# Estimates from a network trained on simulations for real and hypothetical materials (not calculations)

ML-DFT (r2SCAN) run on Ba3Ru2VO9 in P63/mmc finished: transverse contraction ratio = 0.298